K4Na2V6Tc3O24 in P4bm was studied in ML-r²SCAN, where its hole effective mass mh* equals 3.8 m_e.